# Values estimated by a neural network for real and hypothetical materials (not calculations)

[ML-r2SCAN] Mo with Na in solid solution (700 K): free energy of segregation to grain boundaries = -1.1 eV